Formula	Method	Remark	Result
trigonal BaMg2As2(0001) with a rhombohedral Bi2GeTe4(0001) overlayer	ML-r2SCAN+rVV10 with HSE06 band edges	-	VBM of Bi2GeTe4 relative to BaMg2As2 -0.63 eV
cubic GaN(111)A with a rhombohedral RbLuSe2(0001) overlayer, lattice match 2	ML-r2SCAN+rVV10 with HSE06 band edges	-	VBM of RbLuSe2 relative to GaN 2.69 eV
orthorhombic GeSe(100) with a cubic Li2Te(110) overlayer	ML-r2SCAN+rVV10 with HSE06 band edges	-	VBM of Li2Te relative to GeSe -0.54 eV
F-43m GaSb(110) on P63/mmc CaIn2P2(0001), fit 2	ML-r2SCAN+rVV10 with HSE06 band edges	-	VBM of GaSb relative to CaIn2P2 -0.03 eV
cubic GaSb(100) with an orthorhombic Ca2Sn(001) overlayer, lattice match 2	ML-r2SCAN+rVV10 with HSE06 band edges	-	VBM of Ca2Sn relative to GaSb 0.31 eV
orthorhombic ScAlN2(010) [wurtzite (10-10)] with a ferroelectric orthorhombic ZrO2(110) overlayer	ML-r2SCAN+rVV10 with HSE06 band edges	-	VBM of ZrO2 relative to ScAlN2 -1.91 eV
orthorhombic Zn2SnO4(001) [spinel (100)] with a cubic AlP(100) overlayer	ML-r2SCAN+rVV10 with HSE06 band edges	-	VBM of AlP relative to Zn2SnO4 1.92 eV
cubic Rb2S(111) with a NaCl-type NaH(100) overlayer	ML-r2SCAN+rVV10 with HSE06 band edges	-	VBM of NaH relative to Rb2S -0.50 eV
Pnma Ca2Si(100) on P63mc ZnO(11-20), fit 2	ML-r2SCAN+rVV10 with HSE06 band edges	-	VBM of Ca2Si relative to ZnO 2.53 eV
cubic GaAs(111)B with a rhombohedral GeSb2Te4(0001) overlayer	ML-r2SCAN+rVV10 with HSE06 band edges	-	VBM of GeSb2Te4 relative to GaAs -0.38 eV
R3m GeTe(11-20) on Pn-3m Cu2O(111)	ML-r2SCAN+rVV10 with HSE06 band edges	-	VBM of GeTe relative to Cu2O 0.76 eV
cubic Ge(110) with a hexagonal MoS2(0001) overlayer	ML-r2SCAN+rVV10 with HSE06 band edges	-	VBM of MoS2 relative to Ge -0.78 eV
tetragonal BaTiO3(110) with an orthorhombic SrHfO3(001) overlayer	ML-r2SCAN+rVV10 with HSE06 band edges	-	VBM of SrHfO3 relative to BaTiO3 -0.27 eV
I41/amd ZrSiO4(100) on Fd-3m Ge(111)	ML-r2SCAN+rVV10 with HSE06 band edges	-	VBM of ZrSiO4 relative to Ge -4.64 eV
tetragonal Bi2O2Se(112) with an orthorhombic ScAlN2(010) [wurtzite (10-10)] overlayer	ML-r2SCAN+rVV10 with HSE06 band edges	-	VBM of ScAlN2 relative to Bi2O2Se -0.29 eV
Pnma BiF3(101) on R3m Sb2TeSe2(0001)	ML-r2SCAN+rVV10 with HSE06 band edges	-	VBM of BiF3 relative to Sb2TeSe2 -3.87 eV
cubic GaAs(111)B with a trigonal MgCl2(0001) overlayer	ML-r2SCAN+rVV10 with HSE06 band edges	-	VBM of MgCl2 relative to GaAs -4.72 eV
Fm-3m Cs2TeCl6(100) on Pca21 ZrO2(100)	ML-r2SCAN+rVV10 with HSE06 band edges	-	VBM of Cs2TeCl6 relative to ZrO2 0.96 eV
tetragonal Ag2BaGeS4(100) with a tetragonal TeO2(110) overlayer	ML-r2SCAN+rVV10 with HSE06 band edges	-	VBM of TeO2 relative to Ag2BaGeS4 -1.69 eV
Pnma MoO3(100) on I4mm BaSrTi2O6(110) [perovskite (100)]	ML-r2SCAN+rVV10 with HSE06 band edges	-	VBM of MoO3 relative to BaSrTi2O6 -2.08 eV
orthorhombic Si2N2O(110) with a spinel MgSc2S4(110) overlayer	ML-r2SCAN+rVV10 with HSE06 band edges	-	VBM of MgSc2S4 relative to Si2N2O 0.71 eV
α-BaCu2S2(001) with a hexagonal BN(0001) overlayer	ML-r2SCAN+rVV10 with HSE06 band edges	-	VBM of BN relative to BaCu2S2 -2.15 eV
tetragonal CuGaS2(101) with a tetragonal La2Pd2O5(110) overlayer	ML-r2SCAN+rVV10 with HSE06 band edges	-	VBM of La2Pd2O5 relative to CuGaS2 -0.62 eV
orthorhombic BaTiO3(010) with a hexagonal BN(0001) overlayer	ML-r2SCAN+rVV10 with HSE06 band edges	-	VBM of BN relative to BaTiO3 0.97 eV
Fm-3m SrCl2(111) on I41/amd BaCu2O2(100)	ML-r2SCAN+rVV10 with HSE06 band edges	-	VBM of SrCl2 relative to BaCu2O2 -3.12 eV
I4/mmm Ba2ZrO4(001) on Fm-3m NaI(100)	ML-r2SCAN+rVV10 with HSE06 band edges	-	VBM of Ba2ZrO4 relative to NaI -0.21 eV
R-3m RbPrSe2(10-14) on P4/nmm BaHBr(001)	ML-r2SCAN+rVV10 with HSE06 band edges	4f levels left out	VBM of RbPrSe2 relative to BaHBr 0.89 eV
P4/nmm ThOSe(001) on F-43m GaAs(110)	ML-r2SCAN+rVV10 with HSE06 band edges	-	VBM of ThOSe relative to GaAs -1.08 eV
Pnma NaMgF3(101) on R-3m GeSb2Te4(0001)	ML-r2SCAN+rVV10 with HSE06 band edges	-	VBM of NaMgF3 relative to GeSb2Te4 -5.16 eV
orthorhombic Ag2SeO4(001) with a hexagonal BN(0001) overlayer	ML-r2SCAN+rVV10 with HSE06 band edges	-	VBM of BN relative to Ag2SeO4 0.20 eV
orthorhombic Ba2PdF6(100) with a rock-salt MgO(100) overlayer	ML-r2SCAN+rVV10 with HSE06 band edges	-	VBM of MgO relative to Ba2PdF6 1.40 eV
cubic AlAs(100) with a cubic BaSnO3(100) overlayer	ML-r2SCAN+rVV10 with HSE06 band edges	-	VBM of BaSnO3 relative to AlAs -2.35 eV